Properties predicted by machine learning for known or invented materials

Calculations on LiTa2PS10 (C2/c) with ML-r2SCAN + spin-orbit coupling yield a conduction-band spin splitting of 0.0 meV. Calculations on Au2 O10 Te3 (Cmc2_1) with ML-r2SCAN+rVV10 and r2SCAN yield a polaron effective mass mp* (holes) of 6.2 m_0. With ML-r2SCAN, we obtain for intermetallic Zr3PtFe4 (P4/mmm) a root-mean-square Fermi velocity of 3.52 ×10⁵ m/s. With ML-r2SCAN + spin-orbit coupling, we obtain for the magnesium zinc fluoride Mg3Zn7F20 (Cmmm) a conduction-band spin splitting of 0.0 meV.